Surrogate-model predictions for materials that may not exist (not first-principles results)

When monoclinic Y2InFeN4 (P2/c) is calculated with ML-r²SCAN, the hole mass is 1.63 m_e. When monoclinic Na3LuBr6 (C2) is calculated with ML-r²SCAN+rVV10, the hole mass is 2.99 m_e. We ran ML-r²SCAN on KY(SO4)2 (P-31m) and found that its hole mass is 7.0 m_e. When rhombohedral Ra3La2Lu4BeO13 (R-3) is calculated with ML-r²SCAN, the hole mass is 2.73 m_e. When ScIn2GaO6 (R3) is calculated with ML-r²SCAN, the hole mass is 3.6 m_e. We ran ML-r²SCAN+rVV10 on Fr2NbSCl5 (I4mm) and found that its hole mass is 2.83 m_e. When rhombohedral Na2V3Br8 (R-3m) is calculated with ML-r²SCAN+U, the hole mass is 12.2 m_e. We ran ML-r²SCAN+rVV10, without spin-orbit coupling, averaged at 300 K, over all directions on tetragonal ordered Mg0.5Cd0.5Te (I-42d) and found that its mean hole mass is 0.81 mₑ. When monoclinic Dy3V3PbO14 (C2/c) is calculated with ML-r²SCAN, the hole mass is 6.9 m_e. When Ac2Np2TaCu3O12 (I-42d) is calculated with ML-r²SCAN, the hole mass is 9.5 m_e. When triclinic ZnFeH12C14N8 (P-1) is calculated with ML-r²SCAN+rVV10, the hole mass is 15.8 m_e. We ran ML-r²SCAN on rhombohedral Sr3Nb6SiGe2O24 (R3) and found that its hole mass is 6.5 m_e. When orthorhombic BaMgMnTe3 (Cmcm) is calculated with ML-r²SCAN+rVV10, the hole mass is 1.10 m_e. When monoclinic Ag2ZnSnTe3S (Cm) is calculated with ML-HSE06 + spin-orbit coupling, the hole mass is 0.37 m_e. We ran ML-r²SCAN on AgCrHfS4 (C2/c) and found that its hole mass is 0.83 m_e. When C16H13BrN2O3 (Cc) is calculated with ML-r²SCAN+rVV10, the hole mass is 10.2 m_e. We ran ML-r²SCAN+rVV10 on monoclinic C7Li5CuN4S (P2_1/c) and found that its hole mass is 3.4 m_e. We ran ML-r²SCAN on monoclinic BaCuSbOS2 (P2_1/m) and found that its hole mass is 2.84 m_e. When monoclinic BiSbB6O12 (P2) is calculated with ML-r²SCAN, the hole mass is 3.10 m_e. We ran ML-r²SCAN on trigonal BaSnV2O8 (P-3) and found that its hole mass is 3.7 m_e. We ran ML-r²SCAN+rVV10 on trigonal KSrScBr6 (P-31c) and found that its hole mass is 5.6 m_e. We ran ML-r²SCAN+rVV10 on Fr2LiLaBr6 (Fm-3m) and found that its hole mass is 1.76 m_e. We ran ML-r²SCAN+rVV10 on trigonal KLiCeBr6 (P-31c) and found that its hole mass is 10.0 m_e. When monoclinic ordered Ba0.5Sr0.5SnS2 (P2/m) is calculated with ML-r²SCAN+rVV10, the hole mass is 0.51 m_e. We ran ML-r²SCAN+U on triclinic GdAlTiO5 (P-1) and found that its hole mass is 3.3 m_e. We ran ML-r²SCAN+rVV10 on C2H12FN6O3Sb (Cm) and found that its hole mass is 5.8 m_e. When monoclinic YAlW2O8 (P2) is calculated with ML-r²SCAN+U, the hole mass is 7.4 m_e. When AlGaSb2H24C10 (P-1) is calculated with ML-r²SCAN+rVV10, the hole mass is 5.5 m_e. When Rb2CaCdBr6 (P21/c) is calculated with ML-r²SCAN+rVV10, the hole mass is 4.5 m_e. We ran ML-r²SCAN+rVV10 on TlRb4CuO2Se (P4/mmm) and found that its hole mass is 1.99 m_e. We ran ML-r²SCAN+rVV10 on tetragonal Rb5SnBr5F10 (I4/mmm) and found that its hole mass is 5.3 m_e. We ran ML-r²SCAN+rVV10 on monoclinic C13H14BrNO3 (C2) and found that its hole mass is 9.3 m_e.